A fitted model's guesses for materials that may not exist (not first-principles results):

[ML-r2SCAN+rVV10] non-crystalline ZrO₂-Al₂O₃ (molar ratio 78:22) (remark: a learned potential made the glass): Young's modulus = 145 GPa
[ML-r2SCAN+rVV10] non-crystalline Al₂O₃-Y₂O₃-SiO₂ (molar ratio 56.1:19.3:24.6) (remark: a learned potential made the glass): Young's modulus = 123 GPa
[ML-r2SCAN+rVV10] non-crystalline Se₆₂S₃₈ (remark: a learned potential made the glass): Young's modulus = 11 GPa
[ML-r2SCAN+rVV10] non-crystalline In₂O₃-WO₃-GeO₂-SiO₂ (molar ratio 41.8:32.6:12.8:12.8) (remark: a learned potential made the glass): Young's modulus = 80 GPa